Compound & Symmetry & Theory & Electron effective mass [m_e] \\
\hline
Zn4MnSe5 & P3m1 & ML-r²SCAN & 0.184 \\